All values below are estimates from a machine-learned model of what the named method would give, not calculations or measurements. Some random noise has been added.

We report the surrogate DFT (r2SCAN) relaxed film-substrate work of separation for a layer of Ag (111) on a substrate of WB (112) (α-MoB structure) with 13.0 atoms/nm² of B sandwiched between them (remark: not checked against measurements) as about 1.33 J/m2.
The surrogate DFT (r2SCAN) separation energy per unit area (after relaxation, impurity kept on the side that minimizes the energy) for a film of Cu (111) on SnO2 (101) (rutile structure) with 4.9e14 B atoms per square centimetre at the interface (remark: not checked against measurements) is about 0.0 J/m2.
With surrogate r2SCAN+rVV10, the relaxed separation energy per unit area for Co (0001) bonded to Si2N2O (110) (sinoite structure) with Si at a coverage of 1/2 ML in between (remark: this method failed its lab check) is 1.9 J/m2.
According to surrogate r2SCAN+rVV10, the relaxed separation work (lower of the values for leaving the impurity on the film or on the substrate) for the TiN (001)/TiO2-terminated SrTiO3 (001) (cubic perovskite structure) boundary decorated with an amount of Ti equivalent to 1/4 ML (remark: this method failed a lab check: a work of adhesion's change between two substrates) equals 1.73 J/m2.
In the surrogate r2SCAN+rVV10 description of the Sn (100)/HfGeO4 (001) (scheelite structure) boundary decorated with 2.1 atoms of Cl per square nanometre (remark: this method failed a lab check: a work of adhesion's change between two substrates), the work of separation after relaxation is 0.42 J/m2.
In this work, the work of separation (relaxed separated slabs minus the joined interface, per unit area, with the impurity on its preferred side) for an interface holding a sheet density of 1.3e15 Mg atoms per cm² between Ag (111) and NiGe (111) (MnP structure) (remark: this method has passed no lab check, and failed one on pairs that react) at the surrogate r2SCAN+rVV10 level is 2.3 J/m2.
